Rough figures, taken from calculations and perturbed at random

4H-carborundum, complex formed by substitutional vanadium on the Si site and a C interstitial by approximate HSE06 (remark: at or just beyond a band edge in HSE06) => transition level ε(-1/-2) measured from the VBM 3.13 eV
quartz (SiO2) (space group P3221), single C atom replacing Si in the first coordination shell of a single F interstitial by approximate HSE06 (remark: C_Si–F_i(0) can rearrange into a lower defect; C_Si–F_i can rearrange into a lower defect) => ε(0/-2) above the valence band maximum 5.91 eV
wurtzite GaN (space group P63mc), Be-on-Ga substitution paired with a single Sc atom replacing Ga at nearest-neighbour distance by approximate HSE06 => 0/-1 ionization level above the VBM 0.84 eV
α-Al2O3, Hf at a site normally held by Al with a vacancy on the Al sublattice as its nearest neighbour by approximate HSE06 => E(-1/-2) − E_VBM 1.39 eV
HfZrO4 (space group Pc), Sc on Hf's site next to Sr on Hf's site, an ordered alloy by approximate HSE06 (remark: the host may rearrange around Sc_Hf–Sr_Hf(+2); the host may rearrange around Sc_Hf–Sr_Hf(+1)) => transition level above valence band (+2/+1) -0.04 eV
o-HfO2 (space group Pca21), Si at a Hf site next to a Ta atom occupying a Hf site by approximate HSE06 (remark: the host may rearrange around Si_Hf–Ta_Hf(+3)) => transition level above valence band (+3/+2) 0.73 eV